Machine-learning estimates for known or invented materials (not calculations):

[ML-r²SCAN] GaRuCrMo [F-43m]: imaginary dielectric function ε_2 (interband only) at 5 eV = 11.4
[ML-r²SCAN] Rh2InC2 [I4/mmm]: imaginary dielectric function ε_2 (interband only) at 5 eV = 9.9
[ML-r²SCAN] CuCr10Sb5 [I422]: imaginary dielectric function ε_2 (interband only) at 5 eV = 10.6
[ML-r²SCAN] GaCuZnZr [Cm]: imaginary dielectric function ε_2 (interband only) at 5 eV = 11.9
[ML-r²SCAN] Mg2Ni3Si2 [Pmma]: imaginary dielectric function ε_2 (interband only) at 5 eV = 7.49
[ML-r²SCAN] AuRhGe2 [R-3m]: imaginary dielectric function ε_2 (interband only) at 5 eV = 10.7
[ML-r²SCAN] Zn4Rh4Ca3 [Immm]: imaginary dielectric function ε_2 (interband only) at 5 eV = 3.92
[ML-r2SCAN+rVV10] La4P3Se [P63/mmc]: imaginary dielectric function ε_2 (interband only) at 5 eV = 8.34
[ML-r²SCAN] SrHfPt2Pd2 [Imma]: imaginary dielectric function ε_2 (interband only) at 5 eV = 7.29
[ML-r²SCAN] Nb12Al2In6Ni4Te3Se [P4/mmm]: imaginary dielectric function ε_2 (interband only) at 5 eV = 10.0
[ML-r²SCAN] Ni17Ga4La2Sb3 [P21212]: imaginary dielectric function ε_2 (interband only) at 5 eV = 8.25
[ML-r²SCAN] Bi3Ir2MgGa2 [Cm]: imaginary dielectric function ε_2 (interband only) at 5 eV = 10.0
[ML-r²SCAN] AlCaCu4Hf2 [P-3m1]: imaginary dielectric function ε_2 (interband only) at 5 eV = 7.55
[ML-r²SCAN] Pd2O3 [C2/m]: imaginary dielectric function ε_2 (interband only) at 5 eV = 5.09
[ML-r²SCAN] Sc6Zr4Hf2C3N9 [R-3m]: imaginary dielectric function ε_2 (interband only) at 5 eV = 6.67
[ML-r²SCAN] La2Y3 [R-3m]: imaginary dielectric function ε_2 (interband only) at 5 eV = 3.36